{"formula": "SrY2Ru", "sg": "R-3m", "xc": "ML-DFT-r2SCAN", "plasma frequency [eV]": 2.59}
{"formula": "SrPt5B2", "sg": "I-43m", "xc": "ML-DFT-r2SCAN", "plasma frequency [eV]": 3.29}
{"formula": "Al1 Bi1 Zn5", "sg": "P4/mmm, no. 123", "xc": "ML-DFT-r2SCAN", "plasma frequency [eV]": 7.82}
{"formula": "Ru1 Sc1 Te4", "sg": "I-4, no. 82", "xc": "ML-r2SCAN+rVV10", "plasma frequency [eV]": 2.08}
{"formula": "Sr2Ni5Mg5", "sg": "Pmmm", "xc": "ML-DFT-r2SCAN", "plasma frequency [eV]": 3.87}
{"formula": "Co1 Ga1 Mn1 Ru1", "sg": "F-43m, no. 216", "xc": "ML-DFT-r2SCAN", "plasma frequency [eV]": 3.09}
{"formula": "Hf2 Pd3 Rh3 Ti1 Zn10", "sg": "P-4m2, no. 115", "xc": "ML-DFT-r2SCAN", "plasma frequency [eV]": 3.11}
{"formula": "Ir2 Rh4 W1", "sg": "C2/m, no. 12", "xc": "ML-DFT-r2SCAN", "plasma frequency [eV]": 5.07}
{"formula": "Cu1 In5 Mg5 Sc6 Zn3", "sg": "I4/mmm, no. 139", "xc": "ML-DFT-r2SCAN", "plasma frequency [eV]": 3.16}
{"formula": "LaHoSc2Si4", "sg": "Pm", "xc": "ML-DFT-r2SCAN", "plasma frequency [eV]": 3.11}
{"formula": "Be1 Er2 Pd6", "sg": "Fm-3m, no. 225", "xc": "ML-DFT-r2SCAN", "plasma frequency [eV]": 3.29}
{"formula": "Bi5 Mg4 Pd5 Y2", "sg": "P-3m1, no. 164", "xc": "ML-DFT-r2SCAN", "plasma frequency [eV]": 3.34}
{"formula": "B3 Ge2 N4 Si1 Sn8", "sg": "P-6m2, no. 187", "xc": "ML-DFT-r2SCAN", "plasma energy in r2SCAN [eV]": 4.23}
{"formula": "ZnMoSi6", "sg": "P4/mmm", "xc": "ML-DFT-r2SCAN", "plasma frequency [eV]": 2.48}
{"formula": "Au1 Ca2 Rh3 Sb4", "sg": "P-4m2, no. 115", "xc": "ML-DFT-r2SCAN", "plasma frequency [eV]": 4.28}
{"formula": "Si6 Ta5 Ti5", "sg": "Amm2, no. 38", "xc": "ML-DFT-r2SCAN", "plasma frequency [eV]": 2.41}